Neural-network predictions for known or invented materials (not calculations):

Crystal	Space group	Case	Method	Vacuum work function [eV]
P<sub>2</sub>Pd<sub>8</sub>Zn<sub>3</sub>(131) surface	Cmmm, orthorhombic	-	ML-PBEsol	4.91
FeIrPd(001) surface	Pnma, orthorhombic	-	ML-r2SCAN	4.76
AsInLi<sub>2</sub>(110) surface	I4/mmm, tetragonal	-	ML-r2SCAN+rVV10	3.55
Al<sub>2</sub>Ge<sub>2</sub>Ru<sub>3</sub>(101) surface	I4/mmm, tetragonal	-	ML-r2SCAN	4.68
Mn4Sb3Te	P-6m2	(0001) surface	ML-r2SCAN+rVV10	4.78
As<sub>14</sub>Co<sub>7</sub>Cu<sub>3</sub>P<sub>2</sub>Y<sub>8</sub>(20-21) surface	P-6m2, hexagonal	-	ML-r2SCAN	4.18
BaGaNi(100) surface	P2<sub>1</sub>/c, monoclinic	-	ML-r2SCAN	2.33
Ba<sub>2</sub>S<sub>6</sub>TaZr(011) surface	P2<sub>1</sub>/c, monoclinic	-	ML-r2SCAN	3.73
In<sub>8</sub>Re(11-2) surface	C2/m, monoclinic	-	ML-r2SCAN	4.03
C<sub>3</sub>SnZr<sub>4</sub>(10-13) surface	P6<sub>3</sub>/mmc, hexagonal	-	ML-r2SCAN	3.48
AuNTaTi(01-12) surface	R-3m, rhombohedral	-	ML-r2SCAN	3.95
As<sub>2</sub>Mn<sub>4</sub>Rb(01-12) surface	R-3m, rhombohedral	-	ML-r2SCAN	3.08
Ni<sub>3</sub>Pt(0001) surface	R-3m, rhombohedral	-	ML-r2SCAN	5.11
HfIr2Al3	Pmc21	(010) surface	ML-r2SCAN	4.18
F<sub>4</sub>Pd<sub>2</sub>Sn<sub>3</sub>(11-20) surface	P3m1, trigonal	-	ML-r2SCAN	4.59
Al<sub>2</sub>Co<sub>3</sub>Ga(105) surface	P4/mmm, tetragonal	-	ML-r2SCAN	4.86
CGeHf(10-10) surface	P-6m2, hexagonal	-	ML-PBEsol	3.96
Ag<sub>2</sub>Ca<sub>4</sub>GaIrPd(100) surface	Fm-3m, cubic	-	ML-r2SCAN	3.02
AsSc<sub>3</sub>Te(130) surface	Cmcm, orthorhombic	-	ML-r2SCAN	3.34
Sc2Ni3	Cmce	(150) surface	ML-PBEsol	3.64
BaSc2In2O	P4/mmm	(111) surface	ML-r2SCAN	3.21
MoTe<sub>4</sub>(110) surface	P4/mcc, tetragonal	-	ML-r2SCAN+rVV10	4.17
Fe<sub>4</sub>Ge<sub>2</sub>Zr(110) surface	Pnnm, orthorhombic	-	ML-r2SCAN	4.01
CeMnSi<sub>2</sub>(001) surface	Cmcm, orthorhombic	-	ML-r2SCAN	3.76